crystal; space group; theory; predicted least direct gap [eV]
CaCsS₄V; #11; ML-r2SCAN+rVV10; 1.75
ThMgSbN; P4/nmm; ML-HSE06; 1.17
GeHgLi₂Te₄; #121; ML-HSE06; 1.13
KCoTaNbO7; Imma; ML-HSE06; 3.05
Lu₃N₄Y; #194; ML-r²SCAN; 0.87
ordered Na₀.₅Li₀.₅BiSe₂; #160; ML-r2SCAN+rVV10; 1.37
Bi₂H₁₀K₄N₂OPbS₄; #2; ML-r2SCAN+rVV10; 2.33
K2Te2O7; P21/c; ML-r²SCAN; 2.04